Machine-learning estimates, not calculations

| Crystal | Space group | System | Method | Remark | Result |
|---|---|---|---|---|---|
| β-Ga2O3 | C2/m, monoclinic | complex formed by a Mo atom occupying a Ga lattice site and an As atom occupying a Ga lattice site (Mo_Ga–As_Ga) | ML-predicted HSE | - | pairing energy (Fermi level at the host's own trapped hole's level, > 0 is attractive) -1.91 eV |
| GaSb | - | complex formed by a W atom occupying a Ga lattice site and a Hf atom occupying a Ga lattice site (W_Ga–Hf_Ga) | ML-predicted HSE | - | pairing energy ((Hf_Ga–W_Ga)⁰ formed from Hf_Ga¹⁺ + W_Ga¹⁻, > 0 is attractive) 0.36 eV |
| zircon-type ZrSiO4 | - | complex formed by an Y atom occupying a Zr lattice site and a Sc atom occupying a Zr lattice site (Y_Zr–Sc_Zr) | ML-HSE | - | pairing energy ((Sc_Zr–Y_Zr)²⁻ formed from Sc_Zr¹⁻ + Y_Zr¹⁻, > 0 is attractive) -0.29 eV |
| alpha-quartz GeO2 | - | complex formed by the O vacancy and an In atom occupying a Ge lattice site (V_O–In_Ge) | ML-estimated HSE | - | pairing energy ((In_Ge–V_O)¹⁺ formed from In_Ge¹⁻ + V_O²⁺, > 0 is attractive) 2.29 eV |
| AlN | - | complex formed by interstitial Al and an Y atom occupying an Al lattice site (Al_i–Y_Al) | estimated HSE | - | pairing energy ((Y_Al–Al_i)⁰ formed from Y_Al⁰ + Al_i⁰, > 0 is attractive) 0.74 eV |
| zircon-type HfSiO4 | - | complex formed by an Y atom occupying a Hf lattice site and a Na atom occupying a Hf lattice site (Y_Hf–Na_Hf) | surrogate HSE | - | pairing energy ((Na_Hf–Y_Hf)⁴⁻ formed from Na_Hf³⁻ + Y_Hf¹⁻, > 0 is attractive) -0.95 eV |
| anatase (TiO2) | - | complex formed by interstitial Cr and a Nb atom occupying a Ti lattice site (Cr_i–Nb_Ti) | surrogate HSE | shallow levels aren't counted | ε(3+/2+) − Ev 2.64 eV |
| 3C-SiC | F-43m, cubic | complex formed by a Sn atom occupying a Si lattice site and a B atom occupying a C lattice site (Sn_Si–B_C) | ML-estimated HSE | shallow levels aren't counted | ε(0/1-) − Ev 1.03 eV |